Neural-network predictions for materials that may not exist:

CuCr₂As₂ (P4/nmm, tetragonal) by ML-r2SCAN+rVV10 => E_f -0.2 eV per atom
TlNa₄F₇ (P4/mmm, tetragonal), 300 K by ML-r2SCAN => phonon thermal conductivity of the isotopically pure crystal 1.7 W/(m K)
MgYLaO₄ (P-3m1, trigonal) by ML-r2SCAN => predicted band gap 3.7 eV
NbInO₄ (P2/c, monoclinic), Nbᵢ by ML-HSE06 (remark: further charges may be stable) => trap level E_t − E_v (1-/0) 4.2 eV
1L-SnO/Pt(110) interface by ML-r2SCAN+rVV10 with HSE06 band edges (remark: this method failed a lab check) => n-type Schottky barrier height 2.2 eV
ZrO₅C₂ (C2/c, monoclinic) by ML-HSE06 => predicted band gap 4.3 eV
Ta3Au on InAlP2(001) by ML-r2SCAN with HSE06 band edges (remark: this method failed a lab check) => n-type Schottky barrier height 1.0 eV
amorphous Li₃₂In₂₂Te₂₄Se₂₂ (at.%) by ML-r2SCAN (remark: a learned potential made the glass) => zero-frequency dielectric constant 15
two-layer SbReTe₄ by ML-r2SCAN+rVV10 (remark: this method failed a lab check) => energy per unit area required to separate the layers 0.34 J/m^2
Ni₃Mg₂Si (R-3m, rhombohedral), Niᵢ diffusion, path: the easiest by ML-r2SCAN on a learned potential's paths => migration energy ΔE_m 0.4 eV
KScSe₂O₆ (P6₃, hexagonal) by ML-r2SCAN+rVV10 => shear modulus μ 21 GPa
Zn0.9375Mg0.0625Se/Al0.375Ga0.625P on AlP(001) by ML-HSE06 with spin–orbit coupling (remark: this method failed a lab check) => valence band step from Al₀.₃₇₅Ga₀.₆₂₅P to Zn₀.₉₃₇₅Mg₀.₀₆₂₅Se -0.1 eV
interface of InₓGa₁₋ₓAs (x = 0.5) with CdO₁₋ₓTeₓ (x = 0.375) on a (001) AlAs substrate by ML-HSE06 with spin–orbit coupling (remark: this method failed a lab check) => conduction band step from In₀.₅Ga₀.₅As to CdO₀.₆₂₅Te₀.₃₇₅ -0.4 eV
Ta₂BeS₆ (C2/m, monoclinic) by ML-r2SCAN+rVV10 => K_0 39 GPa
In₂Zn₅Te₈ (I-4m2, tetragonal) by ML-DD-r2SCANH with spin-orbit coupling => predicted band gap 1.7 eV
Pd₂Ga on top of Ga₂AsSb(001) by ML-r2SCAN => interfacial energy γ 0.6 J/m^2